# Predictions of a model fitted to DFT for known or invented materials

ML-r²SCAN+rVV10 run on WTe2 (tungsten telluride) (space group P63/mmc), (11-20)-oriented surface finished: ionization potential (IP) = 4.87 eV
ML-r²SCAN+rVV10 run on In2MgP4Si (space group I-42m), (102)-oriented surface finished: ionization potential (IP) = 5.58 eV